Approximate values from a learned model for known or invented materials

When Fe10PSb6 (P-31m) is calculated with ML-DFT (r2SCAN), the crystal density is 7.8 g/cc.
We ran ML-HSEsol on SmBi2IrNbO9 (P21) and found that its crystal density is 8.9 g/cc.
We ran ML-DFT (r2SCAN) on hexagonal Re2Tc4Ni6C9 (P63/m, No. 176) and found that its crystal density is 10 g/cc.
When rhombohedral Na4InNH4 (R3m, No. 160) is calculated with ML-r2SCAN+rVV10, the crystal density is 2.5 g/cc.
We ran ML-DFT (r2SCAN) on tetragonal Zr6InGa (P4/mmm, No. 123) and found that its crystal density is 7.1 g/cc.
We ran ML-r2SCAN0 on triclinic BeAl15Zr7O36(AsO4) (P1, No. 1) and found that its crystal density is 4.4 g/cc.
When tetragonal TlBiS (I41/a, No. 88) is calculated with ML-DFT (LDA), the crystal density is 9.0 g/cc.
When orthorhombic KZn2O2F (Cmc21, No. 36) is calculated with ML-DFT (r2SCAN), the crystal density is 4.2 g/cc.